| Formula | Symmetry | Theory | Estimated E_gap [eV] |
|---|---|---|---|
| SrIn3Cu3Ge2C | C2/m | ML-r2SCAN | 0.0 |